CsSmMnS3 (Cmcm, No. 63) | ML-r²SCAN+rVV10 | phonon free energy at 600 K -170 meV atom⁻¹
KTl (P63/mmc) | ML-r2SCAN | E_coh 1.71 eV/atom
lithium hexafluororhodate(IV) (P42/mnm, No. 136) | ML-r2SCAN | electron effective mass along [001] 15.0 mₑ
Ca2Ag3Sn2 (R-3m, No. 166) | ML-r2SCAN | elastic constant C13 31 GPa